Surrogate-model predictions

* rhombohedral Cs2O(0001)/tetragonal KInTe2(100) interface: ML-estimated r2SCAN+rVV10 work of separation 0.32 J m⁻²
* orthorhombic WTe2(001)/tetragonal Nb4N5(100) interface: ML-estimated r2SCAN+rVV10 work of separation 0.82 J m⁻²